compound & symmetry & functional & result \\
\hline
(011)-oriented Ba4IrO6 surface & Amm2, no. 38 & ML-r2SCAN meta-GGA & IP 1.74 eV \\
CaAg2WS4 & Imm2 & ML-r2SCAN meta-GGA & plasma frequency 1.11 eV \\